{"formula": "Rb3Hf3ThAg3Te8S3(001) surface", "sg": "P21/m", "xc": "ML-r2SCAN+rVV10", "ionization potential (IP) [eV]": 2.95}
{"formula": "Gd2Mg2O5", "sg": "Cmcm", "case": "(150) surface", "xc": "ML-r2SCAN+rVV10", "ionization potential (IP) [eV]": 5.13}
{"formula": "GaMgF5(011) surface", "sg": "Imma", "xc": "ML-r²SCAN", "ionization potential (IP) [eV]": 9.71}
{"formula": "CoFe2O4 (cobalt ferrite)", "sg": "Imma", "case": "(110) face", "xc": "ML-r2SCAN+U+rVV10", "ionization potential (IP) [eV]": 5.42}
{"formula": "Na2Se (disodium selenide)", "sg": "P63/mmc", "case": "(11-26) face", "xc": "ML-r2SCAN+rVV10", "ionization potential (IP) [eV]": 3.77}
{"formula": "Sr2CdSb2", "sg": "Cmc21", "case": "(130) surface", "xc": "ML-r2SCAN+rVV10", "ionization potential (IP) [eV]": 3.52}
{"formula": "KZn2(BO3)Br2(0001) surface", "sg": "R32", "xc": "ML-r²SCAN", "ionization potential (IP) [eV]": 6.47}
{"formula": "ordered Cs0.25Rb0.75Li3SiO4(001) surface", "sg": "I4/m", "xc": "ML-r²SCAN", "ionization potential (IP) [eV]": 4.09}
{"formula": "Ba2Zr5N8(20-1) surface", "sg": "C2/m", "xc": "ML-r²SCAN", "ionization potential (IP) [eV]": 3.06}
{"formula": "TlPO4 (thallic phosphate)", "sg": "I41/a", "case": "(001) face", "xc": "ML-r2SCAN+rVV10", "ionization potential (IP) [eV]": 8.08}
{"formula": "Mg3P2 (trimagnesium diphosphide)", "sg": "P-3m1", "case": "(01-11) face", "xc": "ML-r2SCAN+rVV10", "ionization potential (IP) [eV]": 4.22}
{"formula": "Rb3HSe2O8 (TRHSe)", "sg": "C2/c", "case": "(010) face", "xc": "ML-r²SCAN", "ionization potential (IP) [eV]": 6.56}
{"formula": "Cs2ZnMo2O8(001) surface", "sg": "P-4", "xc": "ML-r2SCAN+rVV10", "ionization potential (IP) [eV]": 6.24}
{"formula": "CaLa6Mn3Cu2O16", "sg": "Cmc21", "case": "(100) surface", "xc": "ML-r2SCAN+U", "ionization potential (IP) [eV]": 3.78}
{"formula": "Ba2HoAsO6", "sg": "Fm-3m", "case": "(110) surface", "xc": "ML-r²SCAN", "remark": "4f levels left out", "ionization potential (IP) [eV]": 5.59}
{"formula": "SnO2 (tin(IV) oxide)", "sg": "Fm-3m", "case": "(111) face", "xc": "ML-r²SCAN", "ionization potential (IP) [eV]": 7.85}
{"formula": "IrSiTe(410) surface", "sg": "Pbca", "xc": "ML-r2SCAN+rVV10", "ionization potential (IP) [eV]": 5.22}
{"formula": "ordered RaIn0.5Ga0.5Se3(10-11) surface", "sg": "P-31m", "xc": "ML-r2SCAN+rVV10", "ionization potential (IP) [eV]": 4.82}
{"formula": "ZrSnSiO6(100) surface", "sg": "Pna21", "xc": "ML-r²SCAN", "ionization potential (IP) [eV]": 7.48}
{"formula": "MgCa2O3(116) surface", "sg": "I-4m2", "xc": "ML-r²SCAN", "ionization potential (IP) [eV]": 4.24}
{"formula": "ordered Ba2.5Sr0.5MgC2O8(100) surface", "sg": "C2", "xc": "ML-r²SCAN", "ionization potential (IP) [eV]": 4.95}
{"formula": "SiCO4(100) surface", "sg": "C2/m", "xc": "ML-r2SCAN+rVV10", "ionization potential (IP) [eV]": 8.38}
{"formula": "MgBa3O4(010) surface", "sg": "Pmn21", "xc": "ML-r²SCAN", "ionization potential (IP) [eV]": 3.01}
{"formula": "BiW2Se3SBr2I", "sg": "P-1", "case": "(011) surface", "xc": "ML-r²SCAN", "ionization potential (IP) [eV]": 5.49}
{"formula": "HfSiTe4", "sg": "Cmc21", "case": "(010) surface", "xc": "ML-r2SCAN+rVV10", "ionization potential (IP) [eV]": 4.76}
{"formula": "Si16TeS31", "sg": "C2", "case": "(100) surface", "xc": "ML-r²SCAN", "ionization potential (IP) [eV]": 6.00}
{"formula": "Na2PtC2(02-21) surface", "sg": "P-3m1", "xc": "ML-r²SCAN", "ionization potential (IP) [eV]": 3.29}
{"formula": "ordered CaGe0.5Si0.5N2(114) surface", "sg": "P-4m2", "xc": "ML-r²SCAN", "ionization potential (IP) [eV]": 3.86}
{"formula": "LaIn3O6(001) surface", "sg": "P21/m", "xc": "ML-r²SCAN", "ionization potential (IP) [eV]": 6.07}
{"formula": "CdZnTe2", "sg": "R3m", "case": "(11-20) surface", "xc": "ML-r²SCAN", "ionization potential (IP) [eV]": 5.49}
{"formula": "Sb4TeSe5", "sg": "Pmn21", "case": "(010) surface", "xc": "ML-r2SCAN+rVV10", "ionization potential (IP) [eV]": 5.32}
{"formula": "SeY2ReIrH12(10-14) surface", "sg": "R3m", "xc": "ML-r²SCAN", "ionization potential (IP) [eV]": 5.00}